{"compound": "stack with a mixed oxide of silver (75%) and cerium (25%) between amorphous SiO2 and amorphous HfO2", "method": "ML-r²SCAN", "remark": "a learned potential made the glass; this method failed a lab check; the HfO2 is largely crystalline", "threshold shift [V]": -0.783}
{"compound": "stack with Hg oxide between amorphous SiO2 and amorphous HfO2 at a coverage of 3.6×10¹⁴ cations/cm²", "method": "ML-r²SCAN", "remark": "a learned potential made the glass; this method failed a lab check; the HfO2 is largely crystalline", "threshold shift [V]": -0.661}
{"compound": "stack with a mixed oxide of lutetium (50%) and uranium (50%) between amorphous SiO2 and amorphous HfO2", "method": "ML-r²SCAN", "remark": "a learned potential made the glass; this method failed a lab check; the HfO2 is largely crystalline", "threshold shift [V]": -0.103}
{"compound": "stack with a mixed oxide of tantalum (75%) and rubidium (25%) between amorphous SiO2 and amorphous HfO2", "method": "ML-r²SCAN", "remark": "a learned potential made the glass; this method failed a lab check; the HfO2 is largely crystalline", "threshold shift [V]": -0.809}
{"compound": "amorphous SiO2/HfO2 with an oxide layer of 75% Rb and 25% Mg", "method": "ML-r²SCAN", "remark": "a learned potential made the glass; this method failed a lab check; the HfO2 is largely crystalline", "threshold shift [V]": -1.785}
{"compound": "amorphous SiO2/HfO2 with an oxide layer of 75% Y and 25% Nb", "method": "ML-r²SCAN", "remark": "a learned potential made the glass; this method failed a lab check; the HfO2 is largely crystalline", "threshold shift [V]": -0.284}
{"compound": "amorphous SiO2/HfO2 with an oxide layer of 75% Al and 25% Pa", "method": "ML-r²SCAN", "remark": "a learned potential made the glass; this method failed a lab check; the HfO2 is largely crystalline", "threshold shift [V]": 0.114}
{"compound": "stack with a mixed oxide of strontium (75%) and titanium (25%) between amorphous SiO2 and amorphous HfO2", "method": "ML-r²SCAN", "remark": "a learned potential made the glass; this method failed a lab check; the HfO2 is largely crystalline", "threshold shift [V]": -0.921}
{"compound": "amorphous SiO2/HfO2 with an oxide layer of 50% Ca and 50% Ra, at 3.6×10¹⁴ cations/cm²", "method": "ML-r²SCAN", "remark": "a learned potential made the glass; this method failed a lab check; the HfO2 is largely crystalline", "threshold shift [V]": -1.051}
{"compound": "stack with a mixed oxide of phosphorus (75%) and barium (25%) between amorphous SiO2 and amorphous HfO2", "method": "ML-r²SCAN", "remark": "a learned potential made the glass; this method failed a lab check; the HfO2 is largely crystalline", "threshold shift [V]": -0.749}
{"compound": "stack with a mixed oxide of strontium (75%) and technetium (25%) between amorphous SiO2 and amorphous HfO2", "method": "ML-r²SCAN", "remark": "a learned potential made the glass; this method failed a lab check; the HfO2 is largely crystalline", "threshold shift [V]": -0.868}
{"compound": "amorphous SiO2/HfO2 with an oxide layer of 75% Cs and 25% Lu", "method": "ML-r²SCAN", "remark": "a learned potential made the glass; this method failed a lab check; the HfO2 is largely crystalline", "threshold shift [V]": -1.739}